Machine-learning estimates, not calculations

{"formula": "monoclinic LaNbO4(110) on top of InSe(0001) [P-6m2]", "xc": "ML-predicted r2SCAN+rVV10", "work of separation [J/m²]": 0.33}
{"formula": "cubic ZnSe(111)B on top of cubic GaAs(111)A", "xc": "ML-predicted r2SCAN+rVV10", "work of separation [J/m²]": 1.7}
{"formula": "cubic AlP(111)B on top of TiO2(100) [P42/mnm]", "xc": "ML-predicted r2SCAN+rVV10", "work of separation [J/m²]": 0.57}
{"formula": "rhombohedral Ni3S2(10-11) on top of orthorhombic Bi2MoO6(110)", "xc": "ML-predicted r2SCAN+rVV10", "remark": "this method failed a lab check: work of separation", "work of separation [J/m²]": 0.76}
{"formula": "cubic YH2(111) on top of hexagonal Si3N4(0001)", "xc": "ML-predicted r2SCAN+rVV10", "remark": "this method failed a lab check: work of separation", "work of separation [J/m²]": 2.77}
{"formula": "CoAl(110) on Ta-ended Ta2N(0001) (ε-Fe2N structure)", "xc": "ML-predicted r2SCAN+rVV10", "remark": "this method has passed no lab check, and failed one on pairs that react", "work of separation [J/m²]": 5.04}
{"formula": "orthorhombic PdGe(011) on top of orthorhombic Ir3Si4(100)", "xc": "ML-predicted r2SCAN+rVV10", "work of separation [J/m²]": 3.01}
{"formula": "cubic Co(111) on top of rhombohedral NaInSe2(10-14)", "xc": "ML-predicted r2SCAN+rVV10", "remark": "this method failed a lab check: work of separation", "work of separation [J/m²]": 1.47}
{"formula": "hexagonal Nb3S4(10-10) on top of tetragonal InGaP2(100) [zincblende (110)]", "xc": "ML-predicted r2SCAN+rVV10", "remark": "this method failed a lab check: work of separation", "work of separation [J/m²]": 1.23}
{"formula": "orthorhombic FeP2(101) on top of cubic CdS(100)", "xc": "ML-predicted r2SCAN+rVV10", "work of separation [J/m²]": 1.59}
{"formula": "hexagonal Pt2Si3(10-10) on top of hexagonal ZnS(10-10)", "xc": "ML-predicted r2SCAN+rVV10", "remark": "this method failed a lab check: work of separation", "work of separation [J/m²]": 1.14}
{"formula": "tetragonal V8N(100) on top of cubic DyNiSb(100)", "xc": "ML-predicted r2SCAN+rVV10", "remark": "this method failed a lab check: work of separation", "work of separation [J/m²]": 3.31}